Crystal; Theory; Remark; Average bond length [Å]
melt-quenched amorphous Co50Si4B46 (at.%); ML-r2SCAN; a learned potential made the glass; 2.247
melt-quenched amorphous Si0.75La0.15Ca0.1O1.28N0.36; ML-r²SCAN+rVV10; a learned potential made the glass; 1.955
melt-quenched amorphous Ta2O5–Al2O3–ZrO2 (34.9 mol% Ta2O5, 23.8 mol% Al2O3, 41.3 mol% ZrO2); ML-r²SCAN+rVV10; a learned potential made the glass; 1.980
melt-quenched amorphous In2O3–BaO (58.7 mol% In2O3, 41.3 mol% BaO); ML-r²SCAN+rVV10; a learned potential made the glass; 2.332
melt-quenched amorphous SiO2–Al2O3–TiO2 (64.7 mol% SiO2, 19.8 mol% Al2O3, 15.6 mol% TiO2); ML-r²SCAN+rVV10; a learned potential made the glass; 1.711
amorphous Ta58Ga31Y11 oxide; ML-r²SCAN+rVV10; a learned potential made the glass; 1.993
melt-quenched amorphous B18C54N28 (at.%, ρ = 3.011 g/cm³); ML-r²SCAN+rVV10; a learned potential made the glass; 1.490
melt-quenched amorphous Nb47Zr39N10H4 (at.%, ρ = 2.561 g/cm³); ML-r²SCAN+rVV10; a learned potential made the glass; 2.595
amorphous Ti38Hf31Al31 oxide; ML-r²SCAN+rVV10; a learned potential made the glass; 1.969
a-Co54Fe27B19 (at.%); ML-r2SCAN; a learned potential made the glass; 2.437
melt-quenched amorphous As35Se65 (at.%); ML-r²SCAN+rVV10; a learned potential made the glass; 2.419
amorphous Ti63Ta23Si9P5; ML-r2SCAN; a learned potential made the glass; 2.879
melt-quenched amorphous SrO–La2O3–SiO2–Al2O3 (39.7 mol% SrO, 16.7 mol% La2O3, 32.1 mol% SiO2, 11.5 mol% Al2O3); ML-r²SCAN+rVV10; a learned potential made the glass; 2.279
a-Co66Ti8B26 (at.%); ML-r2SCAN; a learned potential made the glass; 2.400
melt-quenched amorphous Al2O3–HfO2–SiO2–B2O3 (37.1 mol% Al2O3, 43.4 mol% HfO2, 16.8 mol% SiO2, 2.8 mol% B2O3); ML-r²SCAN+rVV10; a learned potential made the glass; 1.898
melt-quenched amorphous Zr5Sb22Te31Se42 (at.%); ML-r²SCAN+rVV10; a learned potential made the glass; 2.692